Values estimated by a neural network for known or invented materials (not first-principles results).

compound & symmetry & case & method & remark & result \\
\hline
LaZn(111) (Pm-3m) on a strontium uranate (01-12) (R-3m) substrate, fit 2 & - & - & ML-r²SCAN+rVV10 & this method failed a lab check & work of separation W$_{sep}$ 2.02 J/m² \\
C$_{12}$H$_8$CoN$_{10}$ & No. 12 & carbon vacancy (V$_{\mathrm{C}}$) & ML-HSE06 & further charges may be stable & (0/-1) level relative to the valence band maximum 2.24 eV \\
amorphous Co$_{0.14}$B$_{0.14}$P$_{0.17}$N$_{0.55}$ & - & - & ML-r²SCAN & a learned potential made the glass & mass density (ρ) 3.66 g/cc \\
CsNaSe & P4/nmm & - & ML-r²SCAN+rVV10 & without LO-TO splitting & maximum zone-center phonon frequency (no LO-TO splitting) 190 1/cm \\
amorphous SiO$_2$/HfO$_2$ with a mixed-oxide dipole layer (50% In, 50% V) & - & - & ML-r²SCAN & a learned potential made the glass; this method failed a lab check; the HfO2 is largely crystalline & threshold voltage shift -0.144 V \\
TlKSiSe$_3$ & No. 12 & - & ML-r²SCAN+rVV10 & - & effective mass of electrons 0.81 m0 \\
Ta$_2$U$_4$Se$_5$S$_2$ & No. 12 & - & ML-r²SCAN & - & free-carrier plasma frequency 1.28 eV \\
zinc tungstate (110) (P2/c) on a tantalum ditelluride (20-1) (C2/m) substrate & - & - & ML-r²SCAN+rVV10 & this method failed a lab check & work of separation W$_{sep}$ 0.30 J/m² \\